Estimated by a model fitted to DFT

| formula | functional | remark | W<sub>sep</sub> [J/m²] |
|---|---|---|---|
| C2/m TaSb2(20-1) on P4/mmm NbRu(101) | ML-r²SCAN+rVV10 | - | 3.19 |
| Sb(0001)/niobium monoxide-structured NbO(110) interface | ML-r²SCAN+rVV10 | this method has passed no lab check, and failed one on pairs that react | 1.8 |
| AuCu3-type TmIn<sub>3</sub>(110)/monoclinic Ga<sub>2</sub>Se<sub>3</sub>(010) junction | ML-r²SCAN+rVV10 | this method failed a lab check: work of separation | 1.34 |
| orthorhombic Te<sub>2</sub>SO<sub>7</sub>(110)/orthorhombic As<sub>2</sub>SO<sub>6</sub>(001) junction | ML-r²SCAN+rVV10 | - | 0.33 |